Machine-learning estimates, not calculations

| formula | method | remark | ideal work of separation [J m⁻²] |
|---|---|---|---|
| NbP (001) [I4_1md] on a BaS3 (101) [P-42_1m] substrate | ML-estimated r2SCAN+rVV10 | this method failed a lab check: work of separation | 3 |
| Cr3C (010) [Pnma] on a V5Si3 (101) [I4/mcm] substrate | ML-estimated r2SCAN+rVV10 | - | 5.7 |